Surrogate-model predictions

{"compound": "bcc Nb(110) on top of tetragonal SrNb₄O₆(001)", "method": "ML-predicted r2SCAN+rVV10", "work of separation W_sep [J/m²]": 2.08}
{"compound": "CrB-type NiB(110) on top of cubic ZnSe(100)", "method": "ML-predicted r2SCAN+rVV10", "remark": "this method failed a lab check: work of separation", "work of separation W_sep [J/m²]": 1.42}